* H2Pt2C3S2 [C2, #5], 300 K: ML-r2SCAN+rVV10 k_L (no isotope scattering) 17.2 W/m-K
* body-centered cubic Nb, dilute Bi impurity: ML-r²SCAN enthalpy of solution from the pure element -0.11 eV
* Ti5Sn3/Ge(111): ML-r²SCAN interface energy 0.04 J/m2
* Ca3SnO [Pm-3m, #221], H interstitial defect: ML-r2SCAN with HSE06 band edges (remark: further charges may be stable) (+/0) defect level above the top of the valence band 0.22 eV